Estimates, from a fitted model

Table. ML-estimated unit-cell parameter c [Å].
Sr0.18Ca0.82Co2As2 (space group No. 139): 11.1
LaSb0.2Bi0.8Te (space group No. 129): 11.3
Sc2Si5RuC2 (space group No. 127): 8.3
YZnP0.8As0.2O (space group No. 166): 29.0
NdMgSi (space group P6/mmm): 4.76
TiV2 (space group No. 194): 7.5
ZrNi2Ge2 (space group No. 139): 10.5
Sc0.97Al0.03PO4 (space group No. 141): 6.1
YPt4B (space group P6/mmm): 4.99
DyFe2Si2 (space group No. 164): 8.7
Hf3Fe4Ge6 (space group No. 135): 6.0
Tm2Rh2Pb (space group No. 127): 4.02
CeNbGe3 (space group No. 194): 6.4
Ni1.65Co0.35ScSbO6 (space group No. 146): 15.1
ErNdAs2O8 (space group I41/amd): 7.5
Sr8Ni7Ge4I9 (space group No. 156): 13.0